Fe₄Ge₃La₂Pd [P-4m2]
functional: ML-DFT (r2SCAN)
best-axis ρλ: 25.7 ×10⁻¹⁶ Ω m²

Ag₉Co₉InSc₁₂Zr₅ [R-3m]
functional: ML-DFT (r2SCAN)
best-axis ρλ: 22.8 ×10⁻¹⁶ Ω m²

FeMgRh₂ [P4/mmm]
functional: ML-DFT (r2SCAN)
best-axis ρλ: 14.7 ×10⁻¹⁶ Ω m²

AuPd₂Sn₄ [C2/m]
functional: ML-DFT (r2SCAN)
best-axis ρλ: 10.9 ×10⁻¹⁶ Ω m²

La₄MgS₉TaW [Cm]
functional: ML-r2SCAN+rVV10
best-axis ρλ: 62.7 ×10⁻¹⁶ Ω m²

Ag₆Ba₂PSn [R-3m]
functional: ML-DFT (r2SCAN)
best-axis ρλ: 25.3 ×10⁻¹⁶ Ω m²

La2PtCuSb2 [P-6m2]
functional: ML-DFT (r2SCAN)
best-axis ρλ: 29.9 ×10⁻¹⁶ Ω m²

Ge₆Hf₅Ti₅ [Amm2]
functional: ML-DFT (r2SCAN)
best-axis ρλ: 17.2 ×10⁻¹⁶ Ω m²

Cu₄Ga₃NiY₂ [R3]
functional: ML-DFT (r2SCAN)
best-axis ρλ: 10.8 ×10⁻¹⁶ Ω m²

Al₃MgSn₄ [P4/mmm]
functional: ML-DFT (r2SCAN)
best-axis ρλ: 7.7 ×10⁻¹⁶ Ω m²

OsNbCu [P21/m]
functional: ML-DFT (r2SCAN)
best-axis ρλ: 15.8 ×10⁻¹⁶ Ω m²

BNiRh₂Sr [P4/mmm]
functional: ML-DFT (r2SCAN)
best-axis ρλ: 15.3 ×10⁻¹⁶ Ω m²

Ca₈Ga₂In [C2/m]
functional: ML-DFT (r2SCAN)
best-axis ρλ: 50.2 ×10⁻¹⁶ Ω m²

ScTi2P4 [I4/mmm]
functional: ML-DFT (r2SCAN)
best-axis ρλ: 18.0 ×10⁻¹⁶ Ω m²

NaNb₄O₁₅Sr₅ [R-3m]
functional: ML-DFT (r2SCAN)
best-axis ρλ: 42.1 ×10⁻¹⁶ Ω m²

Fe₃Rh₃Th₂ [Pmmm]
functional: ML-DFT (r2SCAN)
best-axis ρλ: 15.9 ×10⁻¹⁶ Ω m²